Predictions of a model fitted to DFT for known or invented materials:

With ML-DFT-r2SCAN, we obtain for melt-quenched amorphous GeO2-B2O3 (molar ratio 92.5:7.5) (remark: a learned potential made the glass) a static relative permittivity of 5.33.

With ML-DFT-r2SCAN, we obtain for melt-quenched amorphous La2O3–MgO–Al2O3 (55.4 mol% La2O3, 34.7 mol% MgO, 9.9 mol% Al2O3) (remark: a learned potential made the glass) a static relative permittivity of 22.3.

With ML-DFT-r2SCAN, we obtain for amorphous B52Na34Co14 oxide (remark: a learned potential made the glass) a static relative permittivity of 6.15.

With ML-DFT-r2SCAN, we obtain for amorphous Ca43Si38Al19 oxynitride with 30% N (remark: a learned potential made the glass) a static relative permittivity of 10.5.

With ML-DFT-r2SCAN, we obtain for melt-quenched amorphous Si0.69Nb0.31O0.88N0.85 (remark: a learned potential made the glass) a static relative permittivity of 11.0.

With ML-DFT-r2SCAN, we obtain for melt-quenched amorphous Nb2O5–B2O3–ZrO2 (36.1 mol% Nb2O5, 31.9 mol% B2O3, 31.9 mol% ZrO2) (remark: a learned potential made the glass) a static relative permittivity of 14.3.

With ML-DFT-r2SCAN, we obtain for melt-quenched amorphous B2O3–SiO2–P2O5 (46.2 mol% B2O3, 48.5 mol% SiO2, 5.3 mol% P2O5) (remark: a learned potential made the glass) a static relative permittivity of 3.65.

Calculations on melt-quenched amorphous Se38Te35Hf19Si8 with ML-DFT-r2SCAN (remark: a learned potential made the glass) yield a static relative permittivity of 15.6.